# Machine-learning estimates for materials that may not exist

[ML-r²SCAN] Tc/amorphous Al2O3 (remark: a learned potential made the glass; this method failed a lab check): metal gate effective work function = 4.22 eV